Q: What does ML-r²SCAN give for Zn and Ni on each other's sites in Sm11Ni4Zn9 [Cmmm] (charge: 0)?
A: The site-exchange energy for two neighboring atoms is 0.57 eV.

Task: estimate the ML-r²SCAN+rVV10 result for the Er–Sr exchange defect in strontium erbium sulfide (Sr$_{3}$Er$_{5}$S$_{12}$) [#230] (charge: 0).
Answer: site-exchange energy for two neighboring atoms 1.04 eV